Estimated by a model fitted to DFT

| Crystal | Case | Method | Binding energy for all-neutral constituents [eV] |
|---|---|---|---|
| m-HfO2 | I on O's site next to Te on O's site | surrogate HSE06 | 0.9 |